Estimated by a model fitted to DFT

C15 HfMo$_2$(111) on a fcc Pd(100) substrate
functional: surrogate r2SCAN+rVV10
interfacial work of separation: 5.5 J m-2